Machine-learning estimates, not calculations

ML-predicted HSE06 gives the nearest-neighbour configuration of Ru occupying one C site and B occupying one C site in 4H-SiC (remark: shallow levels aren't counted) a transition level for +2/+1 relative to the VBM of 1.18 eV.

estimated HSE06 predicts that a single Be atom replacing Mg immediately neighbouring Zr substituting for Mg in rock-salt MgO has a neutral binding energy of 0.75 eV.